Predictions of a model fitted to DFT for real and hypothetical materials.

an ML model of a dielectric-dependent hybrid + SOC gives the β-AlIn0.25Ga0.75O3/β-AlIn0.5Ga0.5O3 heterojunction, strained to β-Ga2O3 (010) (remark: this method failed a lab check) an electron barrier from the first layer into the second layer of -0.59 eV.
ML-r2SCAN+rVV10 with HSE06 band edges gives NdAlO3 (10-11)/Ca4P2O (001) (remark: 4f levels left out) a hole barrier from the film into the substrate of -3.75 eV.
ML-r2SCAN+rVV10 predicts that the (0001) surface of K2La3Pt9P7 in No. 174 has a surface energy σ of 0.99 J/m^2.
ML-r2SCAN gives the (0001) surface of Zr35C36 in No. 187 a surface energy σ of 1.87 J/m^2.
ML-HSE06 gives the (100) surface of BiAgSe2 in No. 62 (from the bulk band edges) an ionization energy of 5.39 eV.
an ML model of the study of adsorption in HSE06+D4 (starting from r2SCAN's structures) gives the (001) surface of Fe3Re2Cd in No. 44 a Cl* adsorption energy ΔE_ads (hybrid DFT, HSE06+D4) of -1.47 eV.
ML-r2SCAN+rVV10 gives the (0001) surface of Sc7Zr2O6 in No. 162 a work function φ of 3.93 eV.
ML-r2SCAN gives Zn3Cd2Pd5Se5 in F-43m an estimated energy band gap of 0.00 eV.
ML-r2SCAN+rVV10 gives the Sn (100)/Mo2C (110) interface (remark: this method failed a lab check) a work of interfacial separation per unit area of 2.80 J/m^2.
ML-r2SCAN with HSE06 band edges predicts that the interface between V3Ir and CdSe (0001) (remark: this method failed a lab check) has an n-type Schottky barrier height of -0.45 eV.
ML-r2SCAN+rVV10 gives SrO2Cl2·H2O in Pmn21 a CBM effective mass of 1.40 m_e.
ML-HSE06 predicts that Mn replacing Mo (Mn_Mo) in BaMo3O10 in No. 14 (remark: further charges may be stable) has a trap level E_t − E_v (+1/0) of 1.22 eV.